Surrogate-model predictions

[estimated r²SCAN+rVV10] NiSi(001) (Pnma)/Li(100) (Im3̄m) stack: work of separation = 2.61 J m-2
[estimated r²SCAN+rVV10] ZnGa₂O₄(100) (Fd3̄m)/OsP₂(101) (Pnnm) stack: work of separation = 2.27 J m-2
[estimated r²SCAN+rVV10] ErMg(110) (Pm3̄m)/Mo₂N(100) (I4₁/amd) stack: work of separation = 3.02 J m-2
[estimated r²SCAN+rVV10] R-3m PdCoO2(0001) on P6222 NbSi2(10-10): work of separation = 5.08 J m-2
[estimated r²SCAN+rVV10] Fm-3m Ni(111) on P4/mmm FePt(001): work of separation = 4.59 J m-2
[estimated r²SCAN+rVV10] Pd₃S(001) (Cmcm)/Ca₂PI(101̄4) (R3̄m) stack (remark: this method failed a lab check: work of separation): work of separation = 1.6 J m-2
[estimated r²SCAN+rVV10] P63/mmc Hf(10-11) on R-3m PtCoO2(01-12): work of separation = 4.68 J m-2
[estimated r²SCAN+rVV10] Pd₂₀Te₇(011̄2) (R3̄)/Pd₃Te₂(010) (Cmcm) stack: work of separation = 1.94 J m-2
[estimated r²SCAN+rVV10] Co₂MnSi(111) (Fm3̄m)/PdCoO₂(0001) (R3̄m) stack: work of separation = 4.76 J m-2
[estimated r²SCAN+rVV10] Fm-3m NaCl(100) on P63/mmc BaAgP(10-10): work of separation = 0.3 J m-2
[estimated r²SCAN+rVV10] ZnO(112̄0) (P6₃mc)/AlGaAs₂(100) (P4̄m2) [zincblende (110)] stack: work of separation = 1.31 J m-2
[estimated r²SCAN+rVV10] Zr(101̄0) (P6₃/mmc)/ZnO(101̄0) (P6₃mc) stack (remark: this method failed a lab check: work of separation): work of separation = 3.51 J m-2